Machine-learning estimates for materials that may not exist (not simulated directly)

[ML-r²SCAN] amorphous SiO2/HfO2 with an oxide layer of 50% La and 50% Gd (remark: a learned potential made the glass; this method failed a lab check; the HfO2 is largely crystalline): Vth change = -0.564 V
[ML-r²SCAN] amorphous SiO2/HfO2 interface with 10.9×10¹⁴ strontium atoms per cm² added as an oxide layer (remark: a learned potential made the glass; this method failed a lab check; the HfO2 is largely crystalline): Vth change = -1.148 V
[ML-r²SCAN] amorphous SiO2/HfO2 with an oxide layer of 50% Sr and 50% Pm (remark: a learned potential made the glass; this method failed a lab check; the HfO2 is largely crystalline): Vth change = -0.907 V
[ML-r²SCAN] amorphous SiO2/HfO2 with a mixed-oxide dipole layer (50% Ba, 50% Sr) (remark: a learned potential made the glass; this method failed a lab check; the HfO2 is largely crystalline): Vth change = -1.289 V
[ML-r²SCAN] amorphous SiO2/HfO2 with a mixed-oxide dipole layer (75% Sr, 25% La) (remark: a learned potential made the glass; this method failed a lab check; the HfO2 is largely crystalline): Vth change = -1.059 V
[ML-r²SCAN] amorphous SiO2/HfO2 with a mixed-oxide dipole layer (50% Te, 50% V) (remark: a learned potential made the glass; this method failed a lab check; the HfO2 is largely crystalline): Vth change = -0.665 V
[ML-r²SCAN] amorphous SiO2/HfO2 with an oxide layer of 50% Nb and 50% Sr, at 10.9×10¹⁴ cations/cm² (remark: a learned potential made the glass; this method failed a lab check; the HfO2 is largely crystalline): Vth change = -0.678 V
[ML-r²SCAN] amorphous SiO2/HfO2 with an oxide layer of 50% C and 50% Gd (remark: a learned potential made the glass; this method failed a lab check; the HfO2 is largely crystalline): Vth change = -0.480 V
[ML-r²SCAN] amorphous SiO2/HfO2 with a mixed-oxide dipole layer (50% Ta, 50% Mg) (remark: a learned potential made the glass; this method failed a lab check; the HfO2 is largely crystalline): Vth change = -0.176 V
[ML-r²SCAN] amorphous SiO2/HfO2 with a mixed-oxide dipole layer (75% Lu, 25% Mg) (remark: a learned potential made the glass; this method failed a lab check; the HfO2 is largely crystalline): Vth change = -0.264 V
[ML-r²SCAN] amorphous SiO2/HfO2 with a mixed-oxide dipole layer (75% Tl, 25% Zr) (remark: a learned potential made the glass; this method failed a lab check; the HfO2 is largely crystalline): Vth change = -0.977 V
[ML-r²SCAN] amorphous SiO2/HfO2 with a mixed-oxide dipole layer (50% Ge, 50% Li) (remark: a learned potential made the glass; this method failed a lab check; the HfO2 is largely crystalline): Vth change = -0.546 V
[ML-r²SCAN] amorphous SiO2/HfO2 with a mixed-oxide dipole layer (75% Mo, 25% Pa) (remark: a learned potential made the glass; this method failed a lab check; the HfO2 is largely crystalline): Vth change = -0.256 V
[ML-r²SCAN] amorphous SiO2/HfO2 with a mixed-oxide dipole layer (75% Pm, 25% Ce) (remark: a learned potential made the glass; this method failed a lab check; the HfO2 is largely crystalline): Vth change = -0.526 V
[ML-r²SCAN] amorphous SiO2/HfO2 with a mixed-oxide dipole layer (75% Gd, 25% Bi) (remark: a learned potential made the glass; this method failed a lab check; the HfO2 is largely crystalline): Vth change = -0.570 V
[ML-r²SCAN] amorphous SiO2/HfO2 with a mixed-oxide dipole layer (75% Ho, 25% Eu) (remark: a learned potential made the glass; this method failed a lab check; the HfO2 is largely crystalline): Vth change = -0.374 V
[ML-r²SCAN] amorphous SiO2/HfO2 interface with 10.9×10¹⁴ molybdenum atoms per cm² added as an oxide layer (remark: a learned potential made the glass; this method failed a lab check; the HfO2 is largely crystalline): Vth change = -0.245 V
[ML-r²SCAN] amorphous SiO2/HfO2 with an oxide layer of 75% Sr and 25% Tm (remark: a learned potential made the glass; this method failed a lab check; the HfO2 is largely crystalline): Vth change = -0.974 V
[ML-r²SCAN] amorphous SiO2/HfO2 with a mixed-oxide dipole layer (75% Bi, 25% Ce) (remark: a learned potential made the glass; this method failed a lab check; the HfO2 is largely crystalline): Vth change = -0.640 V
[ML-r²SCAN] amorphous SiO2/HfO2 with a mixed-oxide dipole layer (75% B, 25% Dy) (remark: a learned potential made the glass; this method failed a lab check; the HfO2 is largely crystalline): Vth change = -0.230 V
[ML-r²SCAN] amorphous SiO2/HfO2 with a mixed-oxide dipole layer (75% Zr, 25% W) (remark: a learned potential made the glass; this method failed a lab check; the HfO2 is largely crystalline): Vth change = -0.124 V
[ML-r²SCAN] amorphous SiO2/HfO2 with a mixed-oxide dipole layer (75% Li, 25% Sm) (remark: a learned potential made the glass; this method failed a lab check; the HfO2 is largely crystalline): Vth change = -0.779 V
[ML-r²SCAN] amorphous SiO2/HfO2 with a mixed-oxide dipole layer (75% Tb, 25% Te) (remark: a learned potential made the glass; this method failed a lab check; the HfO2 is largely crystalline): Vth change = -0.435 V
[ML-r²SCAN] amorphous SiO2/HfO2 with a mixed-oxide dipole layer (75% Dy, 25% Ge) (remark: a learned potential made the glass; this method failed a lab check; the HfO2 is largely crystalline): Vth change = -0.312 V
[ML-r²SCAN] amorphous SiO2/HfO2 with a mixed-oxide dipole layer (75% Bi, 25% Ba) (remark: a learned potential made the glass; this method failed a lab check; the HfO2 is largely crystalline): Vth change = -0.994 V
[ML-r²SCAN] amorphous SiO2/HfO2 with an oxide layer of 50% In and 50% Na (remark: a learned potential made the glass; this method failed a lab check; the HfO2 is largely crystalline): Vth change = -0.976 V
[ML-r²SCAN] amorphous SiO2/HfO2 with an oxide layer of 50% Pr and 50% Zr (remark: a learned potential made the glass; this method failed a lab check; the HfO2 is largely crystalline): Vth change = -0.373 V
[ML-r²SCAN] amorphous SiO2/HfO2 with an oxide layer of 50% La and 50% Th (remark: a learned potential made the glass; this method failed a lab check; the HfO2 is largely crystalline): Vth change = -0.515 V
[ML-r²SCAN] amorphous SiO2/HfO2 with a mixed-oxide dipole layer (50% Ga, 50% Pr) (remark: a learned potential made the glass; this method failed a lab check; the HfO2 is largely crystalline): Vth change = -0.331 V
[ML-r²SCAN] amorphous SiO2/HfO2 with an oxide layer of 75% Tc and 25% Ca (remark: a learned potential made the glass; this method failed a lab check; the HfO2 is largely crystalline): Vth change = -0.432 V
[ML-r²SCAN] amorphous SiO2/HfO2 with a mixed-oxide dipole layer (50% Ba, 50% W) (remark: a learned potential made the glass; this method failed a lab check; the HfO2 is largely crystalline): Vth change = -0.815 V
[ML-r²SCAN] amorphous SiO2/HfO2 with a mixed-oxide dipole layer (75% Sc, 25% Tc) (remark: a learned potential made the glass; this method failed a lab check; the HfO2 is largely crystalline): Vth change = -0.215 V